Properties predicted by machine learning for possibly hypothetical materials:

Within ML-r²SCAN and r²SCAN+rVV10, Na6Tl5Hg4Pd2Cl24 (I4/mmm) is found to have a low-frequency dielectric constant of 11.3.
Within ML-r²SCAN+rVV10, bilayer Pt2InS3 (remark: this method failed a lab check) is found to have an energy per unit area required to separate the layers of 0.533 J/m^2.
Within ML-r²SCAN+rVV10, Sc2Si2O7 (111) with a Ni (001) overlayer (remark: this method failed a lab check) is found to have a reversible work per unit area to separate the interface into two free surfaces of 1.30 J/m^2.
Within ML-r²SCAN+rVV10 with HSE06 band edges, Pm-3m LaCd(111) on P3121 AlPO4(10-10) (remark: this method failed a lab check) is found to have a Φ_Bn of 0.82 eV.
a (001)-oriented KSb3Te2I6 surface (P-1) was studied in ML-r²SCAN+rVV10, where its ionization potential (IP) equals 5.91 eV.
The (10-10) surface of MgTlIn (P-62m) was studied in ML-DFT-r2SCAN, where its surface energy σ equals 0.44 J/m^2.
non-crystalline Si–Y–Mg–O–N (18 at.% Si, 16.8 at.% Y, 5.2 at.% Mg, 46.7 at.% O and 13.2 at.% N) was studied in ML-DFT-r2SCAN (remark: a learned potential made the glass), where its E_form equals -2.87 eV per atom.
Within ML-DFT-r2SCAN, calcium monouranate (CaUO4) (Cmmm) is found to have a hole effective mass m_h* of 2.36 m_0.
Within ML-DFT-HSE06, Li16Ga8B7CO32 (C2) is found to have an estimated band-gap energy of 1.92 eV.
Within ML-r²SCAN+rVV10, CuSn2H3O6F10 (P31) is found to have a modulus of elasticity in shear of 15.0 GPa.
Mg and Si on each other's sites in Ag2MgSiTe4 (I-4) (charge: 0) was studied in ML-r²SCAN+rVV10, where its energy required to interchange two atoms on nearby lattice sites equals 1.22 eV.
Within ML-r²SCAN+rVV10 with HSE06 band edges, TeO2 (100) with a Rh (001) overlayer is found to have a Φ_Bn of 2.22 eV.
non-crystalline CNTeH (atomic ratio C:N:Te:H = 19:24:46:11, 2.686 g/cm3) was studied in ML-DFT-r2SCAN (remark: a learned potential made the glass), where its low-frequency dielectric constant equals 19.6.
K3Mg5Sb5Te8 (Pnma) was studied in ML-DFT-r2SCAN, where its isotopically pure average lattice thermal conductivity at 300 K (r2SCAN, BTE) equals 0.56 W m-1 K-1.
Within ML-r²SCAN+rVV10 with HSE06 band edges, YVO4 (100) with a Bi (0001) overlayer is found to have a Φ_Bn of 0.33 eV.
HgCd4Te5 (I-4) was studied in ML-DFT-r2SCAN, where its low-frequency dielectric constant equals 12.6.
Within ML-DFT-r2SCAN, the (110) surface of La3InO6 (Cmc21) is found to have an ionization potential (IP) of 5.11 eV.
Sc5Ag3 (I4/mcm) was studied in ML-DFT-r2SCAN, where its ω_p equals 1.88 eV.
Within ML-DFT-r2SCAN, Mg2SiS4 (Pnma) (remark: without LO-TO splitting) is found to have a highest-frequency Γ mode without LO–TO splitting of 566 cm⁻¹.
Within ML-HSE06+D3, Bi2PbS7O18 (P-421m) is found to have an estimated band-gap energy of 4.65 eV.
Within an ML model of a learned potential, non-crystalline Si–Ti–La–Y–O (15.8 at.% Si, 8.1 at.% Ti, 7.7 at.% La, 3.5 at.% Y and 64.8 at.% O) is found to have a density (d) of 3.99 g/cm^3.
a Ni (111) (Fm-3m) contact on SrO2 (001) (I4/mmm) was studied in ML-r²SCAN+rVV10 with HSE06 band edges (remark: this method failed a lab check), where its Φ_Bn equals 3.55 eV.
Sr6N3ClF2 (P-3m1) was studied in ML-DFT-r2SCAN, where its conduction-band effective mass equals 0.47 m_0.
monolayer InSe on Rh(111) was studied in ML-r²SCAN+rVV10, where its unrelaxed separation energy per unit area equals 1.19 J/m^2.